formula  functional  remark  estimated Tauc gap [eV]
amorphous Si27Ge6.3O66.7  ML-r2SCAN with HSE06's shift  a learned potential made the glass; this method failed a lab check  6.22
amorphous germanium-selenium-sulfur (33 at.% Ge, 43 at.% Se and 24 at.% S)  ML-r2SCAN with HSE06's shift  a learned potential made the glass; this method failed a lab check  1.71
amorphous Hf25.5Al6.9Ti2.1O65.5  ML-r2SCAN with HSE06's shift  a learned potential made the glass; this method failed a lab check  4.49
amorphous P14.5In9.2Ge5.9Al3.3O67  ML-r2SCAN with HSE06's shift  a learned potential made the glass; this method failed a lab check  4.62
amorphous niobium-germanium-silicon-selenium (64 at.% Nb, 7 at.% Ge, 7 at.% Si and 22 at.% Se)  ML-r2SCAN with HSE06's shift  a learned potential made the glass; this method failed a lab check  2.69
amorphous Mo91B9 oxide  ML-r2SCAN with HSE06's shift  a learned potential made the glass; this method failed a lab check  3.90
amorphous N68B32 oxynitride with 25% N  ML-r2SCAN with HSE06's shift  a learned potential made the glass; this method failed a lab check  4.11
amorphous Zr21.7Si15.5Y1.5O30.7N30.7  ML-r2SCAN with HSE06's shift  a learned potential made the glass; this method failed a lab check  3.43
amorphous B14.6Ti12.6Si11.1O46.3N15.4  ML-r2SCAN with HSE06's shift  a learned potential made the glass; this method failed a lab check  3.68
amorphous aluminum-antimony-tellurium (19 at.% Al, 39 at.% Sb and 42 at.% Te)  ML-r2SCAN with HSE06's shift  a learned potential made the glass; this method failed a lab check  0.68
amorphous Hf21.4Si11.1Sr8.6O29.4N29.4  ML-r2SCAN with HSE06's shift  a learned potential made the glass; this method failed a lab check  3.60
amorphous Sb38Si34Hf21In7 oxide  ML-r2SCAN with HSE06's shift  a learned potential made the glass; this method failed a lab check  4.05